Predictions of a model fitted to DFT for materials that may not exist (not calculations)

Calculations on C substituting for P in PbHgP14 (space group Pnma, no. 62) with ML-r²SCAN with HSE06 band edges (remark: further charges may be stable) yield a transition level above valence band (0/-1) of 0.62 eV. Calculations on vanadium substituting for In in InBa3Se4Br (space group I4/mcm, no. 140) with ML-HSE (remark: further charges may be stable) yield a transition level above valence band (0/-1) of 2.21 eV. With ML-DD-RSH-CAM, we obtain for a Li-on-Os antisite in OsLi2Na2O6 (space group P-31m, no. 162) (remark: further charges may be stable) a transition level above valence band (0/-1) of 2.69 eV. With ML-r²SCAN with HSE06 band edges, we obtain for a Sc-on-Cu antisite in CuScO2 (copper scandium oxide) (space group P63/mmc, no. 194) (remark: further charges may be stable) a transition level above valence band (0/-1) of 2.87 eV. Calculations on Cl substituting for Te in ZnMgTe2 (space group I-42d, no. 122) with ML-DD-RSH-CAM (remark: further charges may be stable) yield a transition level above valence band (0/-1) of 2.63 eV. With ML-r²SCAN with HSE06 band edges, we obtain for Co on O's site in Ca11Al14O32 (space group C2) (remark: further charges may be stable) a transition level above valence band (0/-1) of 4.15 eV. With ML-r²SCAN with HSE06 band edges, we obtain for F substituting for Se in Th2Se5 (space group Pbcn, no. 60) (remark: further charges may be stable) a transition level above valence band (0/-1) of 0.64 eV. With ML-r²SCAN with HSE06 band edges, we obtain for Cu on P's site in LiPF6 (space group R-3) (remark: further charges may be stable) a transition level above valence band (0/-1) of 3.96 eV. Calculations on H on Te's site in Sc2TeSe2 (space group Immm) with ML-r²SCAN+rVV10 with HSE06 band edges (remark: further charges may be stable) yield a transition level above valence band (0/-1) of 1.22 eV. Calculations on Se substituting for P in Be2Si2AsP3 (space group C2, no. 5) with ML-r²SCAN with HSE06 band edges (remark: further charges may be stable) yield a transition level above valence band (0/-1) of 1.96 eV. Calculations on C substituting for As in LiAs (lithium monoarsenide) (space group P212121, no. 19) with ML-DD-RSH-CAM (remark: further charges may be stable) yield a transition level above valence band (0/-1) of 0.33 eV. Calculations on Na on K's site in KNa(OH)2 (space group I4/mcm) with ML-r²SCAN with HSE06 band edges (remark: further charges may be stable) yield a transition level above valence band (0/-1) of 5.76 eV.